# Estimates from a network trained on simulations for known or invented materials (not first-principles results)

Co4Hf2Ni3Si5Ti26 [Ibam] | ML-r2SCAN meta-GGA | modulus of elasticity in shear: 74 GPa
Cd2CsI5 [P2_1/m], Pd substitutional on Cd (PdCd) | ML-HSE06 hybrid DFT (remark: further charges may be stable) | trap level E_t − E_v (0/−1): 1.7 eV